Rough figures, taken from calculations and perturbed at random

formula & system & method & remark & result \\
\hline
4H-CSi & Al substituting for Si complexed with Ge substituting for Si (Al$_{\mathrm{Si}}$–Ge$_{\mathrm{Si}}$) & approximate HSE06 hybrid DFT & - & (0/1−) defect level above the top of the valence band 0.47 eV \\
monoclinic HfO$_2$ & Al substituting for Hf complexed with Zr substituting for Hf (Al$_{\mathrm{Hf}}$–Zr$_{\mathrm{Hf}}$) & approximate HSE06 hybrid DFT & the host may rearrange around Al_Hf–Zr_Hf(+1) & (1+/0) defect level above the top of the valence band 0.59 eV \\